Task: estimate the ML-r2SCAN result for Cu2Ge [Fd-3m].
Answer: unscreened plasma frequency 7.10 eV

Q: What does ML-r2SCAN give for BaMgCu4Zn2 [R-3m]?
A: The unscreened plasma frequency is 5.49 eV.

Q: What does ML-r2SCAN give for Pr3Ti12In6Cu15Os [C2/m]?
A: The unscreened plasma frequency is 1.68 eV.

Task: estimate the ML-r2SCAN result for BaPt3Ti2 [P6/mmm].
Answer: unscreened plasma frequency 3.59 eV

Task: estimate the ML-r2SCAN result for Ba3Ra7La2 [P2/m].
Answer: unscreened plasma frequency 1.25 eV

Task: estimate the ML-r2SCAN result for Mn2ZrAl [I4/mmm].
Answer: unscreened plasma frequency 3.42 eV

Q: What does ML-r2SCAN give for CaPt2Ga [R-3m]?
A: The unscreened plasma frequency is 4.97 eV.

Task: estimate the ML-r2SCAN result for BaCu12Pd5Pb3 [R3m].
Answer: unscreened plasma frequency 3.62 eV